Rough figures, taken from calculations and perturbed at random.

We report the approximate HSE06 partition energy (inside Si0.5Ge0.5 less inside Si) for Se incorporated on Ge or Si sites at the boundary between the Si<sub>0.5</sub>Ge<sub>0.5</sub> layer and the underlying Si(001) (incorporated dose: 1.69x10^14 at/cm2) (remark: the alloy is an ordered stand-in) as about 0.09 eV.
[approximate HSE06] The binding energy (positive if they attract) (between neutral defects) for the yttrium-hafnium pair (Y<sub>Al</sub>–Hf<sub>Al</sub>) in alpha-Al<sub>2</sub>O<sub>3</sub> (#167) is 0.12 eV.
Evaluating the segregation energy (from the interior of GaAs) for P in place of As at the interface of In0.25Ga0.75As on GaAs(001) (0.78×10¹⁴ per cm²) with approximate r2SCAN gives -0.01 eV.
In the case of C in place of Ge or Si at the interface of Si0.75Ge0.25 on Si(001) (1.69×10¹⁴ per cm²) (remark: the alloy is an ordered stand-in), the segregation energy (from the interior of Si0.75Ge0.25) from approximate HSE06 is -0.04 eV.
Checked the approximate r2SCAN solute-vacancy binding energy (positive if they attract) for diffusion of the Cr<sub>Pt</sub>-Vac<sub>Pt</sub> complex in cubic Pt (#225, fcc) (remark: In r2SCAN the guest polarises the host, so that the supercell has 14 Bohr magnetons at the lowest form, and 8 at the saddle) and got 0.04 eV.
Approximate r2SCAN migration barrier (along [1 0 1]) for manganese hopping between interstitial positions in monoclinic ZrO<sub>2</sub> (#14, monoclinic, +2 charge state, unpaired electrons: 3) (remark: If the spin changes on the way, to 5 unpaired electrons, the barrier in r2SCAN could be as low as 2.84 eV; If the spin changes on the way, to 5 unpaired electrons, the barrier in HSE06 could be as low as 2.46 eV): 3.25 eV.
Within approximate r2SCAN+rVV10, the unrelaxed work of separation for a TaS<sub>2</sub> contact to ML Bi<sub>2</sub>Se<sub>3</sub> comes to 0.4 J/m².
Checked the approximate r2SCAN+rVV10 with HSE06 band edges electron barrier from the lower sheet into the upper for the GeH/MoSSe vdW heterojunction and got about 0.86 eV.
System: a Zr<sub>5</sub>Si<sub>3</sub>(0001)/Ge<sub>2</sub>As<sub>2</sub>Te<sub>5</sub>(0001) Schottky contact (remark: this method failed a lab check: a barrier's change between two metals on one substrate); functional: approximate r2SCAN+rVV10 with HSE06 band edges; hole barrier: -0.22 eV.
Method: approximate r2SCAN; property: shift of the band offsets (In0.25Ga0.75As less GaAs); structure: Al replacing Ga or In at the interface of In<sub>0.25</sub>Ga<sub>0.75</sub>As grown on GaAs(001) (incorporated dose: 0.78x10^14 at/cm2); value: 0.0 eV.
Checked the approximate r2SCAN with hybrid band edges hole barrier for Ta<sub>0.8</sub>Mg<sub>0.2</sub>O<sub>2.2</sub>/Si (remark: a learned potential made the glass; this method failed its lab check) and got 3.69 eV.
Approximate r2SCAN (VASP, relaxed) segregation energy from the bulk for the Al-doped a-Ni<sub>0.50</sub>Si<sub>0.50</sub>/Si contact (sample 1, dopant on Si site 1 in plane 3, with 4 Si neighbors): about -0.92 eV.
